Machine-learning estimates, not calculations

ZnTe (F-43m), nearest-neighbour configuration of one Co atom in an interstitial position and Ni at a site normally held by Zn by ML-HSE06 (remark: shallow levels aren't counted) → 0/-1 thermodynamic level (from VBM) 1.4 eV
wurtzite BeO, Re replacing a Be atom next to a F atom at an interstitial site by estimated HSE06 (remark: shallow levels aren't counted) → position of the -5/-6 level above the VBM 9.43 eV
rutile SnO2 (P42/mnm), nearest-neighbor pair of a vacancy on the O site and Li substituting for Sn by surrogate HSE06 (remark: shallow levels aren't counted) → transition level above valence band (0/-1) 1.09 eV
zinc-blende GaAs, K_Ga substitution paired with tellurium in place of one arsenic atom by estimated HSE06 (remark: shallow levels aren't counted) → position of the 0/-1 level above the VBM 0.31 eV
zinc-blende SiC, Pt in place of one Si atom beside Be at a C site by ML-estimated HSE06 (remark: shallow levels aren't counted) → transition level above valence band (+2/+1) 0.14 eV
Ge-I, Zn_Ge substitutional defect and the Cr_Ge substitutional defect on neighbouring sites by ML-estimated HSE06 (remark: shallow levels aren't counted) → transition level for -1/-2 relative to the VBM 0.28 eV
diamond (C), P on C's site next to interstitial H by ML-predicted HSE06 (remark: shallow levels aren't counted) → thermodynamic charge transition level (+2/+1) from the valence band 0.53 eV
polar orthorhombic HfO2, extra, interstitial copper atom beside magnesium substituting for hafnium by ML-HSE06 (remark: shallow levels aren't counted) → ε(+1/0) − E_V 1.06 eV
diamond cubic Si (Fd-3m), nearest-neighbor pair of an extra, interstitial silicon atom and interstitial copper by ML-predicted HSE06 (remark: shallow levels aren't counted) → energy of the +1/0 transition above the valence band top 0.46 eV
bulk 2H-WSe2, B_W-Mg_W complex by ML-HSE06 (remark: shallow levels aren't counted) → (-1/-2) level measured from the valence band maximum 0.75 eV
HfZrO4 (Pc), complex of the Ti-on-Zr substitution and the In_Hf substitutional defect at nearest-neighbour separation, an ordered alloy by ML-HSE06 (remark: shallow levels aren't counted) → ε(-2/-3) − E_V 5.3 eV
bulk 2H-MoS2, complex of Mg in place of one Mo atom and Se in place of one S atom by surrogate HSE06 (remark: shallow levels aren't counted) → -1/-2 level relative to the VBM 0.63 eV
hafnon (HfSiO4), Ag_Hf-Zn_Hf complex by estimated HSE06 (remark: shallow levels aren't counted) → thermodynamic charge transition level (-1/-2) from the valence band 1.3 eV
α-quartz SiO2, V_Si-H_i pair by ML-estimated HSE06 (remark: shallow levels aren't counted) → +1/0 thermodynamic level (from VBM) 2.2 eV
monoclinic ZrO2 (P21/c), N-on-O substitution and B on the Zr sublattice side by side by ML-predicted HSE06 (remark: shallow levels aren't counted) → +6/+4 level relative to the VBM 0.71 eV
Si2N2O (Cmc21), nearest-neighbour pair of the N monovacancy and a single As atom replacing N by ML-HSE06 (remark: shallow levels aren't counted) → (-1/-2) level measured from the valence band maximum 6.06 eV
beta-Si3N4 (P63/m), La atom occupying a Si site paired with an extra, interstitial Na atom by estimated HSE06 (remark: shallow levels aren't counted) → 0/-2 charge-state transition energy above the VBM 5.25 eV
w-AlN, As on N's site next to Mg on Al's site by ML-HSE06 (remark: shallow levels aren't counted) → transition level above valence band (+1/0) 1.38 eV
bixbyite Y2O3, Hf_Y-C_i pair by surrogate HSE06 (remark: shallow levels aren't counted) → transition level above valence band (-1/-2) 5.63 eV
bulk 2H-WS2, one Y atom in place of a host W atom immediately neighbouring a single Cr interstitial by estimated HSE06 (remark: shallow levels aren't counted) → transition level above valence band (+1/0) 0.19 eV
zinc-blende AlAs, single As vacancy paired with I occupying one As site at nearest-neighbour distance by estimated HSE06 (remark: shallow levels aren't counted) → ε(+3/+1) referenced to the valence band edge 0.59 eV
bulk hexagonal BN, interstitial hydrogen paired with an extra, interstitial manganese atom by estimated HSE06 (remark: shallow levels aren't counted) → ε(+1/0) − E_V 3.34 eV
wurtzite GaN, Ta on Ga's site next to interstitial N by ML-predicted HSE06 (remark: shallow levels aren't counted) → ε(+1/0) referenced to the valence band edge 2.87 eV
α-Al2O3 (R-3c), one Zr atom in place of a host Al atom with the Y-on-Al substitution as its nearest neighbour by ML-estimated HSE06 (remark: shallow levels aren't counted) → ε(0/-1) above the valence band maximum 6.99 eV